Estimates for ideal, clean interfaces

{"formula": "Im-3m Ir3Ge7(110) on R-3m NaInSe2(10-14)", "xc": "ML-estimated r2SCAN+rVV10", "remark": "this method failed a lab check: work of separation", "W_sep [J m-2]": 0.95}
{"formula": "CaF2 (110) (Fm-3m) covered by Pd4Se (100) (P-421c)", "xc": "ML-estimated r2SCAN+rVV10", "remark": "this method failed a lab check: work of separation", "W_sep [J m-2]": 0.65}
{"formula": "VNi3 (101) (I4/mmm) covered by Li (110) (Im-3m)", "xc": "ML-estimated r2SCAN+rVV10", "W_sep [J m-2]": 2.73}
{"formula": "Zr2Si (101) (I4/mcm) covered by Pt2Ge3 (001) (Pnma)", "xc": "ML-estimated r2SCAN+rVV10", "W_sep [J m-2]": 3.14}
{"formula": "Fd-3m ZrMo2(110) on R-3c LaCuO3(10-14)", "xc": "ML-estimated r2SCAN+rVV10", "W_sep [J m-2]": 6.49}
{"formula": "Cmcm Pd3Te2(010) on I-42d ZnSnAs2(110)", "xc": "ML-estimated r2SCAN+rVV10", "remark": "this method failed a lab check: work of separation", "W_sep [J m-2]": 1.17}
{"formula": "CuRhO2 (01-12) (R-3m) covered by CrN (100) (Fm-3m)", "xc": "ML-estimated r2SCAN+rVV10", "W_sep [J m-2]": 2.76}
{"formula": "CuSbS2 (001) (Pnma) covered by PbTiO3 (100) (Pm-3m)", "xc": "ML-estimated r2SCAN+rVV10", "W_sep [J m-2]": 0.59}